triclinic Mg2Al3In3SnTe4S8 (P-1, No. 2) by ML-r²SCAN → electron effective mass 0.55 mₑ